Wherever a method is named below, the value is a machine-learned estimate of what it would give, not a calculation or measurement. Some random noise has been added.

For reference, the ML-predicted r2SCAN meta-GGA interfacial dopant segregation energy for one S atom in place of a host Si atom where Ti5Sn3 meets Si (111) (remark: an idealized interface) is -2.5 eV.
At the ML-predicted r²SCAN+rVV10 level, the relaxed work of separation for TiAl (101) in contact with baddeleyite-structured HfO2 (-111) across an interface containing 2.3e14 atoms/cm² of Mg (remark: this method failed a lab check: a work of adhesion's change between two substrates) is 1.1 J m-2.
The predicted complex binding energy (energy released on pairing) for neutral pair from neutral constituents for the Cr–Pt complex (Cr_Si–Pt_i) in zincblende SiGe (#216, ordered alloy), using ML-predicted HSE06 hybrid DFT, is about 1.7 eV.
Note on Cr substituting for Si adjacent to a S interstitial in zircon-type ZrSiO4: binding energy (positive if they attract) (between neutral defects) with ML-predicted HSE06 hybrid DFT is 1.6 eV.
The ML-predicted HSE06 hybrid DFT prediction for the pair binding energy for neutral pair from neutral constituents (energy released on pairing) of a Mn–Ni defect pair (Mn_i–Ni_Ge) in Ge is 2.1 eV.
Next is the Ta interstitial bound to the vacancy-centred BeV cluster in diamond cubic Si (Fd-3m) (remark: all defects neutral), where ML-predicted HSE06 hybrid DFT puts the incremental interstitial binding energy at about 3.4 eV.
In this work, the relaxed work of separation (impurity left on the energetically preferred surface) for In (101) in contact with MoB2 (10-14) across an interface containing 5.3e14 atoms/cm² of H (remark: this method has passed no lab check, and failed one on pairs that react) at the ML-predicted r²SCAN+rVV10 level is about 1.1 J m-2.
For the K (110)/TaN-terminated tungsten carbide-structured TaN (10-11) interface with 8.9 atoms of B per square nanometre (remark: not checked against measurements), we find the ML-predicted r2SCAN meta-GGA interfacial work of separation (both surfaces relaxed, impurity retained by the one that binds it more strongly) to be 1.12 J m-2.
Turning to an interstitial Zn atom bound to a vacancy decorated with two Zn on adjacent substitutional sites in diamond-cubic Ge (Fd-3m, no. 227), the ML-predicted HSE06 hybrid DFT interstitial binding energy (relative to the existing neutral cluster and a distant neutral interstitial, positive if bound) amounts to 3.1 eV.
ML-predicted r2SCAN meta-GGA puts the work of separation after relaxation for Mo (110) on V-terminated SrVO3 (001) with N at a dose of 3.4e14 cm^-2 between them (remark: not checked against measurements) at 1.7 J m-2.
What does ML-predicted r2SCAN meta-GGA give for the relaxed work of adhesion of Y2SiO5 (-111) coated with Co (0001), with H impurities at 9.2e14 cm⁻² at the boundary (remark: not checked against measurements)? 0.6 J m-2.
